# Surrogate-model predictions for real and hypothetical materials

Compound  Method  Remark  Result
interface of β-AlGaO3 with β-Ga2O3, (−201) orientation, at the in-plane lattice constant of β-Al0.25Ga1.75O3  an ML model of a dielectric-dependent hybrid with spin–orbit coupling  this method failed a lab check  valence band offset Ev(β-AlGaO3) − Ev(β-Ga2O3) -0.18 eV
interface of β-(AlxGa1−x)2O3 (x = 0.625) with β-(AlxGa1−x)2O3 (x = 0.375), (001) orientation, at the in-plane lattice constant of β-Ga2O3  an ML model of a dielectric-dependent hybrid with spin–orbit coupling  this method failed a lab check  valence band offset Ev(β-Al1.25Ga0.75O3) − Ev(β-Al0.75Ga1.25O3) -0.14 eV
interface of BaTiO3 with BaxSr1−xHfO3 (x = 0.5), (001) orientation, at the in-plane lattice constant of KTa0.5Nb0.5O3  an ML model of a dielectric-dependent hybrid with spin–orbit coupling  this method failed a lab check  valence band offset Ev(BaTiO3) − Ev(Ba0.5Sr0.5HfO3) 0.73 eV
LaAl0.75Lu0.25O3/AgTa0.25Sb0.75O3 on AgSbO3(001)  an ML model of a dielectric-dependent hybrid with spin–orbit coupling  this method failed a lab check  valence band offset Ev(LaAl0.75Lu0.25O3) − Ev(AgTa0.25Sb0.75O3) -0.18 eV